Estimated by a model fitted to DFT

1. Pnma CaH2(001) on Pmn21 Cu2ZnSiS4(010): ML-predicted r²SCAN+rVV10 work of separation 0.99 J m-2
2. ZrRu(100) [Pm-3m]/RbLaSe2(0001) [R-3m] stack: ML-predicted r²SCAN+rVV10 (remark: this method failed a lab check: work of separation) work of separation 0.4 J m-2
3. P63mc ZnO(10-10) on P21/m V2O5(001): ML-predicted r²SCAN+rVV10 work of separation 0.38 J m-2
4. SrAg5(0001) [P6/mmm]/Ho2O2Se(0001) [P-3m1] stack: ML-predicted r²SCAN+rVV10 (remark: this method failed a lab check: work of separation) work of separation 0.95 J m-2